Surrogate-model predictions

Q: What does surrogate r2SCAN+rVV10 give for a tetragonal Ti$_{3}$Ge(110)/tetragonal molybdenum dioxide (001) stack?
A: The work of separation is 3.58 J/m².

Task: estimate the surrogate r2SCAN+rVV10 result for a cubic barium telluride (100)/cubic antiperovskite Na$_{3}$OCl(100) stack.
Answer: work of separation 0.51 J/m²

Task: estimate the surrogate r2SCAN+rVV10 result for Cmc21 Si2N2O(110) on I-42d AgInS2(101).
Answer: work of separation 0.76 J/m²

Q: What does surrogate r2SCAN+rVV10 give for P63/mmc Nb2GaC(0001) on Pm-3m CuAu3(111)?
A: The work of separation is 3.8 J/m².

Q: What does surrogate r2SCAN+rVV10 give for a cubic FeNi$_{3}$(111)/cubic zirconia(111) stack (remark: this method failed a lab check: work of separation)?
A: The work of separation is 1.25 J/m².

Q: What does surrogate r2SCAN+rVV10 give for a CsCl-type TbMg(110)/NaCl-type terbium nitride (100) stack (remark: this method failed a lab check: work of separation)?
A: The work of separation is 1.14 J/m².

Q: What does surrogate r2SCAN+rVV10 give for a kesterite-type CZTS(100)/tetragonal tungsten trioxide (001) stack?
A: The work of separation is 0.41 J/m².

Q: What does surrogate r2SCAN+rVV10 give for Pmmn Cu3Sn(001) on Pm-3m SrTiO3(100) (remark: this method failed a lab check: work of separation)?
A: The work of separation is 0.73 J/m².

Q: What does surrogate r2SCAN+rVV10 give for the scandium(0001)/zirconium silicate (101) interface (remark: this method failed a lab check: a work of adhesion's change between two substrates)?
A: The work of separation is 2.16 J/m².

Task: estimate the surrogate r2SCAN+rVV10 result for an antiferroelectric lead zirconate (001)/cubic gallium antimonide (100) stack.
Answer: work of separation 1.09 J/m²

Task: estimate the surrogate r2SCAN+rVV10 result for a FeB-type zirconium monogermanide (010)/cubic germanium(100) stack (remark: this method failed a lab check: work of separation).
Answer: work of separation 1.97 J/m²

Q: What does surrogate r2SCAN+rVV10 give for Immm RbO(011) on P-4m2 InGaP2(112) [zincblende (110)]?
A: The work of separation is 0.3 J/m².

Task: estimate the surrogate r2SCAN+rVV10 result for a face-centered cubic gold(111)/rhombohedral B$_{13}$C$_{2}$(01$\bar{1}$2) stack.
Answer: work of separation 2.83 J/m²

Q: What does surrogate r2SCAN+rVV10 give for C2/m Al2O3(100) on R-3m SrCN2(01-12)?
A: The work of separation is 0.97 J/m².

Task: estimate the surrogate r2SCAN+rVV10 result for Im-3m W(110) on P2/c ScTaO4(11-1) (remark: this method failed a lab check: work of separation).
Answer: work of separation 1.86 J/m²

Q: What does surrogate r2SCAN+rVV10 give for a cubic MgAg(110)/cubic niobium monoxide (100) stack?
A: The work of separation is 2.21 J/m².

Q: What does surrogate r2SCAN+rVV10 give for a hexagonal potassium phosphide (10$\bar{1}$0)/trigonal barium zincate (10$\bar{1}$0) stack?
A: The work of separation is 1.08 J/m².

Task: estimate the surrogate r2SCAN+rVV10 result for P-6m2 TaN(10-10) on P-6m2 NbN(10-12).
Answer: work of separation 3.51 J/m²

Task: estimate the surrogate r2SCAN+rVV10 result for the aluminum(111)/Ti-terminated Ti$_{2}$AlN(0001) interface (remark: this method has passed no lab check, and failed one on pairs that react).
Answer: work of separation 3.99 J/m²

Task: estimate the surrogate r2SCAN+rVV10 result for Pm-3m PbTiO3(100) on F-43m BP(100).
Answer: work of separation 2.04 J/m²

Task: estimate the surrogate r2SCAN+rVV10 result for the tin(100)/divanadium carbide (110) interface (remark: this method has passed no lab check, and failed one on pairs that react).
Answer: work of separation 2.73 J/m²

Q: What does surrogate r2SCAN+rVV10 give for a trigonal IrGe$_{4}$(10$\bar{1}$1)/hexagonal vanadium phosphide (10$\bar{1}$0) stack?
A: The work of separation is 1.71 J/m².

Task: estimate the surrogate r2SCAN+rVV10 result for Pm-3m Ti3InN(111) on Fm-3m CaF2(111) (remark: this method failed a lab check: work of separation).
Answer: work of separation 0.85 J/m²

Q: What does surrogate r2SCAN+rVV10 give for P63/mmc Nb2AlC(0001) on P-3m1 Li2CeN2(0001) (remark: this method failed a lab check: work of separation)?
A: The work of separation is 1 J/m².

Task: estimate the surrogate r2SCAN+rVV10 result for an A15 Nb$_{3}$Au(100)/chalcopyrite CaGeN$_{2}$(001) stack (remark: this method failed a lab check: work of separation).
Answer: work of separation 3.94 J/m²

Task: estimate the surrogate r2SCAN+rVV10 result for Fm-3m Pd(100) on Fm-3m Ir(111).
Answer: work of separation 4.26 J/m²

Task: estimate the surrogate r2SCAN+rVV10 result for a tetragonal Ti$_{4}$O$_{5}$(001)/rock-salt niobium nitride (100) stack.
Answer: work of separation 2.13 J/m²

Q: What does surrogate r2SCAN+rVV10 give for F-43m DyNiSb(110) on Pnma CaTiO3(001)?
A: The work of separation is 1.42 J/m².

Task: estimate the surrogate r2SCAN+rVV10 result for an AlB2-type ThNi$_{2}$(10$\bar{1}$1)/hexagonal rhenium(10$\bar{1}$0) stack.
Answer: work of separation 4.09 J/m²

Q: What does surrogate r2SCAN+rVV10 give for the aluminum(001)/Si-terminated pentatungsten trisilicide (110) interface (remark: this method has passed no lab check, and failed one on pairs that react)?
A: The work of separation is 2.1 J/m².

Task: estimate the surrogate r2SCAN+rVV10 result for R32 Ni3Se2(01-12) on P42/mnm V8N(110).
Answer: work of separation 4.05 J/m²

Task: estimate the surrogate r2SCAN+rVV10 result for a cubic yttrium hexaboride (110)/3C-Ag(110) stack.
Answer: work of separation 2.16 J/m²